Formula & Symmetry & System & Method & Remark & Result \\
\hline
Ta$_{3}$Ge & Pm-3n & (111)-oriented surface & ML-r2SCAN meta-GGA & - & E$_{surf}$ 2.18 J/m2 \\
In$_{0.54}$Zn$_{0.25}$Sn$_{0.21}$O$_{1.48}$ glass & - & - & ML-r2SCAN+rVV10 & a learned potential made the glass & E-modulus 110 GPa \\
Sn$_{3}$Bi$_{3}$H$_{2}$O$_{4}$F$_{3}$ & P-1 & - & ML-r2SCAN meta-GGA & - & formation energy -1.44 eV atom⁻¹ \\
monolayer WSi2N4 on Cr(100) & - & - & ML-r2SCAN+rVV10 & - & rigid work of separation 1.25 J/m2 \\
TbBi2O4I & P4/mmm & - & ML-r2SCANh & - & electronic part of the relative permittivity (ε$_{el}$) 5.68 \\
Ba7Ge3O2 & Cmmm & (010) surface & an ML model of the study of adsorption in HSE06 (starting from r2SCAN's structures) & - & energy of adsorption of OH from the Heyd–Scuseria–Ernzerhof (HSE06) functional -1.32 eV \\
SrAl$_{2}$HfO$_{6}$ & Amm2 & (100)-oriented surface & an ML model of the study of adsorption in HSE06 (starting from r2SCAN's structures) & - & E$_{ads}$(F) from HSE06 0.90 eV \\
BaHf$_{x}$Ti$_{1-x}$O$_{3}$ (x = 0.75)/BiYO$_{3}$, coherently strained to (001)-oriented PrScO$_{3}$ & - & - & an ML model of a dielectric-dependent hybrid with spin–orbit coupling & this method failed a lab check & conduction band lineup (BiYO$_{3}$ measured from BaHf$_{0.75}$Ti$_{0.25}$O$_{3}$) 0.42 eV \\
AgAs$_{15}$O$_{40}$ & C2 & (11-1)-oriented surface & ML-r2SCAN meta-GGA & - & valence band maximum below the vacuum level 8.12 eV \\
ZnS0.25Se0.625Te0.125/GaAs0.8125P0.1875 on AlSb(110) & - & - & ML-HSE06 with spin–orbit coupling & this method failed a lab check & conduction band lineup (GaAs$_{0.8125}$P$_{0.1875}$ measured from ZnS$_{0.25}$Se$_{0.625}$Te$_{0.125}$) -0.35 eV \\
CsCrO3 & R-3 & - & ML-r2SCAN meta-GGA & - & K$_{0}$ 32.1 GPa \\
Ca2PtAu3Ga4 & P-4m2 & (001) surface & ML-r2SCAN+rVV10 & - & E$_{surf}$ 1.20 J/m2 \\